Predictions of a model fitted to DFT for known or invented materials.

| Crystal | Theory | Density [g/cm³] |
|---|---|---|
| non-crystalline Si39S39Ge22 | an ML model of a learned potential | 2.8 |